Rough figures, taken from calculations and perturbed at random

compound & space group & case & functional & remark & (2+/0) transition level above the valence band [eV] \\
\hline
monoclinic HfO2 & P21/c & S on O's site next to interstitial O & approximate HSE06 & S_O–O_i(+2) has rearranged away from the named sites; S_O–O_i(0) has rearranged away from the named sites & 2.8 \\